Learned estimates of DFT results for known or invented materials:

[ML-r2SCAN with HSE06 band edges] Y2Si2O7 (P21/c), Pr on Y's site, in the growth that favours it most (remark: further charges may be stable): E_form (E_F at midgap) = 0.28 eV
[ML-r2SCAN+rVV10] AlGaN₂(100) [wurtzite (11-20)] grown on Zr₅Ge₃(0001) (remark: this method failed a lab check): ideal work of separation = 2.91 J/m2